{"formula": "amorphous Al17.7Si12.4Ta5.3O64.6", "xc": "ML-hybrid DFT (HSE06)", "remark": "a learned potential made the glass", "estimated gap with tail states [eV]": 5.12}
{"formula": "amorphous Sr–Si–Ti–O–N (20.4 at.% Sr, 19.9 at.% Si, 2.1 at.% Ti, 43.8 at.% O and 13.8 at.% N)", "xc": "ML-hybrid DFT (HSE06)", "remark": "a learned potential made the glass", "estimated gap with tail states [eV]": 3.91}
{"formula": "amorphous SiTe (atomic ratio Si:Te = 27:73)", "xc": "ML-r2SCAN+D3", "remark": "a learned potential made the glass", "estimated band gap Eg excluding band-tail states [eV]": 1.29}
{"formula": "amorphous Y20.8Si11Mg7.5O60.7", "xc": "ML-DFT (r2SCAN)", "remark": "a learned potential made the glass", "estimated gap with tail states [eV]": 4.35}